Estimates, from a fitted model

# ML-estimated formation enthalpy [eV per atom]; ML-estimated hardness [GPa]; ML-estimated fusion temperature [kelvin]
Ca4AsF13 is -3.6, 2.01, 1005
Hf-Co compound HfCo3 is -0.31, 4.57, 1681
ZnH2 (zinc hydride) is 0.04, 1.77, 417
Ni-Pt compound Ni3Pt4 is -0.09, 1.90, 1668
Fe-Ca compound Fe7Ca6 is 0.09, 2.01, 1095
Cs2TcBr6 is -1.4, 0.87, 937
Sr3N2 (strontium nitride) is -0.70, 3.45, 1527
OF is -0.08, 0.64, 105
Mo2SiH4O10 is -1.8, 3.60, 721
Ba3In2BN5 is -0.72, 4.76, 1388
Cr(BO3)2 is -2.1, 5.1, 698
BaTa4O11 (barium tantalum oxide) is -3.2, 8.4, 1933
ReAg5O6 (rhenium silver oxide) is -0.73, 2.08, 957
Os-Bi compound OsBi2 is 0.20, 2.69, 1155
Ni-Mn-In compound NiMn2In is -0.12, 3.53, 1386
HoO3Rh is -2.5, 13.0, 2049
Zn2Cu is -0.11, 2.82, 900
K-Sn compound KSn3 is -0.25, 1.11, 680
Sn2N2S is -0.16, 6.8, 1379
SmAgF4 (samarium silver fluoride) is -3.2, 2.00, 1135
Ca-Ga compound Ca2Ga is -0.40, 2.15, 1049
Al4Sb3BrO16 is -2.2, 11.2, 1502
HoMgO3 (holmium magnesium oxide) is -3.4, 9.0, 2145
Bi0.79As0.21 is 0.01, 0.339, 587